{"compound": "W(111)/MoS2 monolayer contact", "method": "ML-r²SCAN+rVV10 with HSE06 band edges", "remark": "this method failed a lab check", "Schottky barrier Φ_n [eV]": 0.72}